Neural-network predictions for possibly hypothetical materials.

Calculations on the AgMg(110)/KCl(110) interface with ML-r2SCAN+rVV10 with HSE06 band edges yield an n-type barrier height of 2.03 eV.
With ML-r2SCAN+rVV10 with HSE06 band edges, we obtain for the Ag(111)/Al$_2$SiO$_5$(101) interface an n-type barrier height of 2.77 eV.